* KTaO3 (potassium tantalate) (No. 148), (0001) surface, from the bulk band edges: ML-r2SCAN IP 4.25 eV